# Neural-network predictions for materials that may not exist

Ta(110) on top of ZnAl₂O₄(001) (spinel type)
functional: ML-r²SCAN+rVV10 with HSE06 band edges
electron barrier height: 1.9 eV

K4ZnCdO4 (Pbcn)
functional: ML-r²SCAN+rVV10
estimated band gap Eg: 2.0 eV

Li₂CdSnSe₃O (P-1, no. 2), Sn-site vacancy
functional: ML-r²SCAN+rVV10 with HSE06 band edges
remark: further charges may be stable
E(+1/0) - E_VBM: 1.2 eV

Ca3La2Ag3CrF18 (P1)
functional: ML-r²SCAN
hole mass: 22 mₑ